Machine-learning estimates, not calculations

Q: What does ML-predicted HSE06 give for a complex of Sn at a site normally held by Si and an interstitial Be atom at nearest-neighbour separation in β-Si3N4 (remark: shallow levels aren't counted)?
A: The CBM-referenced depth of ε(0/-2) is 0.95 eV.